| Formula | Space group | Functional | Reflectance at a wavelength of 450 nm [%] |
|---|---|---|---|
| Y4Sc8In3Ni6Pt3 | I-4, No. 82 | ML-r²SCAN | 48.7 |
| Sr-Ca-Ag-Sn compound SrCaAgSn | F-43m, No. 216 | ML-r²SCAN | 51.9 |
| Al-Mg-Cu compound AlMg2Cu4 | I4/mcm, No. 140 | ML-r²SCAN | 62.8 |
| Sr3Si (strontium silicide) | Pm-3m, No. 221 | ML-r²SCAN | 46.9 |